crystal, symmetry, functional, specific heat cv at 298 K [J/(g K)]
calcium magnesium sulfide (Ca2MgS3), Pnma, ML-r2SCAN+rVV10, 0.678
bismuth manganese titanium oxide (Bi2MnTiO6), P21/c, ML-r2SCAN+U, 0.334
Cs6Cd3Te4RuS4, P-1, ML-r2SCAN+rVV10, 0.230
CdIn2Te2Se2, P1, ML-r2SCAN+rVV10, 0.223
Hf2Sc3Ge10, P2/m, ML-DFT-r2SCAN, 0.294
SrSeS2, P-421m, ML-r2SCAN+rVV10, 0.401
Cs3Mo2O7F, P63/mmc, ML-DFT-r2SCAN, 0.364
BaAgB9O15, R3c, ML-DFT-r2SCAN, 0.595
SrBaMgSi2O7, P21, ML-DFT-r2SCAN, 0.508
Sn(WO3)2, Pa-3, ML-DFT-r2SCAN, 0.291
ZrFeB, Pnma, ML-DFT-r2SCAN, 0.388
potassium erbium iodide (K3Er2I9), P63/mmc, ML-r2SCAN+rVV10, 0.214
magnesium tungsten oxide (MgWO4), C2/m, ML-DFT-r2SCAN, 0.397
BiRhTeO6, P-31c, ML-DFT-r2SCAN, 0.314
Sr3Ta2Ga2NiO12, P-1, ML-DFT-r2SCAN, 0.384
ZnSnSb2, I-42d, ML-r2SCAN+rVV10, 0.224